As1 Ir1 Mg1 [P6_222, no. 180] / ML-DFT (r2SCAN) / DOS at the Fermi level 0.19 per eV per atom
In1 Pt1 Ti6 [Pm-3, no. 200] / ML-DFT (r2SCAN) / DOS at the Fermi level 0.9 per eV per atom
Ag3 Li17 Sb6 [P31m, no. 157] / ML-DFT (r2SCAN) / DOS at the Fermi level 0.11 per eV per atom
Ba2 P3 Pd4 Ti1 [P-4m2, no. 115] / ML-DFT (r2SCAN) / DOS at the Fermi level 0.53 per eV per atom
Ag1 Cu2 Ga1 [P4/mmm, no. 123] / ML-DFT (r2SCAN) / DOS at the Fermi level 0.27 per eV per atom
Hf1 Mn6 Ta5 [Cmmm, no. 65] / ML-DFT (r2SCAN) / DOS at the Fermi level 0.37 per eV per atom
Co8 Ge1 La6 Nb5 [R3m, no. 160] / ML-DFT (r2SCAN) / DOS at the Fermi level 0.65 per eV per atom
Ga1 Ti7 [Cmmm, no. 65] / ML-DFT (r2SCAN) / DOS at the Fermi level 1.0 per eV per atom
Ag1 Pd1 Pt2 Sc4 [R-3m, no. 166] / ML-DFT (r2SCAN) / DOS at the Fermi level 0.58 per eV per atom
Fe1 Mn2 Zn3 [P4/mmm, no. 123] / ML-DFT (r2SCAN) / DOS at the Fermi level 0.44 per eV per atom
Au1 Cr1 Ni6 [P4/mmm, no. 123] / ML-DFT (r2SCAN) / DOS at the Fermi level 1.0 per eV per atom
Mn1 Nb14 Ti1 [Cmmm, no. 65] / ML-DFT (r2SCAN) / DOS at the Fermi level 1.3 per eV per atom
Ba3 Cu12 Ga13 Mg2 Pd2 [Cmc2_1, no. 36] / ML-DFT (r2SCAN) / DOS at the Fermi level 0.33 per eV per atom
As1 Au1 Co1 Zr1 [I-4m2, no. 119] / ML-DFT (r2SCAN) / DOS at the Fermi level 0.30 per eV per atom
Ir2 Ru1 W1 [Ama2, no. 40] / ML-DFT (r2SCAN) / DOS at the Fermi level 0.42 per eV per atom
Ca2 Ge4 In1 Pt3 [P-4m2, no. 115] / ML-DFT (r2SCAN) / DOS at the Fermi level 0.37 per eV per atom
Ge2 Ni1 Ru4 [R-3m, no. 166] / ML-DFT (r2SCAN) / DOS at the Fermi level 0.68 per eV per atom
Au3 Ga2 Ir1 La2 Sn2 [Cm, no. 8] / ML-DFT (r2SCAN) / DOS at the Fermi level 0.47 per eV per atom
HfTh2Ti3Nb2N8 [P2/m] / ML-DFT (r2SCAN) / DOS at the Fermi level 0.42 per eV per atom
Cu4 Gd7 Pt1 [P-1, no. 2] / ML-DFT (r2SCAN) / DOS at the Fermi level 0.7 per eV per atom
Er1 Fe3 Ge6 La2 Ni3 [Cmmm, no. 65] / ML-DFT (r2SCAN) / DOS at the Fermi level 0.52 per eV per atom
Au6 Cu2 Fe1 Pd3 Ti5 [R3m, no. 160] / ML-DFT (r2SCAN) / DOS at the Fermi level 0.57 per eV per atom
C7 Ga6 Mo14 Pt3 Ta9 [Pmm2, no. 25] / ML-DFT (r2SCAN) / DOS at the Fermi level 0.37 per eV per atom
Nb2 Zr3 [R-3m, no. 166] / ML-DFT (r2SCAN) / DOS at the Fermi level 1.3 per eV per atom